{"compound": "Ca3ScMg4", "space_group": "#123", "method": "ML-r2SCAN", "shear modulus [GPa]": 18.4}
{"compound": "SrBe2MoN4", "space_group": "P31c", "method": "ML-r2SCAN", "shear modulus [GPa]": 70}
{"compound": "Na2Ti3N4", "space_group": "#164", "method": "ML-r2SCAN", "shear modulus [GPa]": 47.3}
{"compound": "Ba2Zn5Al3", "space_group": "#115", "method": "ML-r2SCAN", "shear modulus [GPa]": 25.2}
{"compound": "B4MoWO12", "space_group": "#194", "method": "ML-r2SCAN+U", "shear modulus [GPa]": 29.9}
{"compound": "Rh2Fe2GaC3", "space_group": "#194", "method": "ML-PBEsol", "shear modulus [GPa]": 95}
{"compound": "RbCaPd2O4", "space_group": "I4/mmm", "method": "ML-r2SCAN", "shear modulus [GPa]": 39.4}
{"compound": "ZrNb2V2FeO12", "space_group": "#60", "method": "ML-r2SCAN+U", "shear modulus [GPa]": 79}
{"compound": "ordered Ge0.875Si0.125O2", "space_group": "#65", "method": "ML-r2SCAN+rVV10", "shear modulus [GPa]": 160}
{"compound": "TlVAg36Br42", "space_group": "#119", "method": "ML-r2SCAN+rVV10", "shear modulus [GPa]": 6.0}
{"compound": "Li2MgGeO4", "space_group": "#31", "method": "ML-PBEsol", "shear modulus [GPa]": 42.0}
{"compound": "Zn2(CH2O2N)(BO3)", "space_group": "#4", "method": "ML-r2SCAN+rVV10", "shear modulus [GPa]": 14.9}